Values estimated by a neural network

With ML-HSE06, we obtain for a S vacancy (VS) in ScCuS<sub>2</sub> in R3m (remark: further charges may be stable) a transition level above valence band (+1/0) of 1.01 eV. With ML-HSE06, we obtain for a B-on-Ge antisite defect (BGe) in lanthanum borogermanate in P3<sub>1</sub> (remark: further charges may be stable) a transition level above valence band (+1/0) of 0.96 eV. Calculations on Nd on In's site in InGaS2 in Pnma with ML-DD-RSH-CAM (remark: further charges may be stable; 4f levels left out) yield a transition level above valence band (+1/0) of 0.56 eV. With ML-r2SCAN+rVV10 with HSE06 band edges, we obtain for Sb vacancy in BaLaSbTe in R3m (remark: further charges may be stable) a transition level above valence band (+1/0) of 0.90 eV. With ML-r2SCAN+rVV10 with HSE06 band edges, we obtain for Sn-site Sb (SbSn) in Sn<sub>2</sub>TlBi<sub>3</sub>Se<sub>8</sub> in C2/m (remark: further charges may be stable) a transition level above valence band (+1/0) of 0.66 eV. With ML-DD-RSH-CAM, we obtain for Br on S's site in PtS2 in R-3m (remark: further charges may be stable) a transition level above valence band (+1/0) of 1.30 eV. With ML-HSE06, we obtain for an Al-on-Sr antisite defect (AlSr) in AlSr<sub>3</sub>P<sub>3</sub> in Pnma (remark: further charges may be stable) a transition level above valence band (+1/0) of 1.47 eV. With ML-HSE06, we obtain for a native Ga interstitial (Ga<sub>i</sub>) in magnesium thiogallate in R-3m (remark: further charges may be stable) a transition level above valence band (+1/0) of 2.28 eV.